Estimates, from a fitted model

Columns: ML-estimated atomic volume [Å³]; ML-estimated modulus of rigidity [GPa]; ML-estimated Debye θ [K]; ML-estimated formation energy [eV/at.]
Co11Ir4O24 = 10.3, 61, 412, -1.13
SrNi0.1Co0.9O3 = 11.5, 56, 416, -2.00
MgRb8C3N2O6 = 21, 11, 212, -1.45
Ag2CuDy [No. 225] = 18.6, 28, 215, -0.21
AsKO7Zn4 = 13.3, 34, 369, -1.79
H6PtSr2 = 12.4, 30, 316, -0.59
Ge3PtSr2 = 24, 36, 263, -0.69
O12Sr5V6 = 12.3, 80, 489, -2.77
Cl12CoY7 = 26, 15, 239, -2.18
AlAuTm [No. 62] = 19.9, 46, 250, -0.82
Lu0.2Er0.8AsO4 = 12.9, 61, 431, -2.70
CdSbIrO5 [Pna21] = 12.0, 64, 365, -1.34
Sr6HfGa4Ge8S30 = 23, 21, 275, -1.17
AgRbS3Sc = 23, 21, 242, -1.41
BBa3C3O3 = 18.6, 20, 235, -1.84
SAs2 = 25, 10, 185, -0.13
Cs2Zn0.96Mg0.04Br4 [No. 62] = 39, 5.5, 114, -1.78
GaHo6Se12 = 24, 30, 236, -1.81
MgAs3Pd5 = 16.0, 30, 214, -0.52
SmO2 = 13.4, 67, 418, -3.27
Br3H18O9Tb [No. 59] = 11.2, 10, 274, -1.23
AlNiTe7Y3 = 29, 23, 209, -1.16
Te3Ti2 = 25, 31, 229, -0.86
F3H2IO6 = 12.9, 8, 220, -0.59
BiHg2InSe5 = 27, 16, 154, -0.37
K6S2ClO8F = 18.2, 13, 289, -2.20
Au3EuSi = 20, 29, 166, -0.56
Rb3HO = 28, 8, 168, -0.87
BiGaS5Sr2 = 25, 24, 249, -1.43
Ba5La8Mn4O21 = 16.1, 52, 332, -3.19
CoMgSe6Si2 = 23, 21, 235, -0.72
Rb2NiSe2O8 [Pbca] = 16.4, 19, 280, -1.34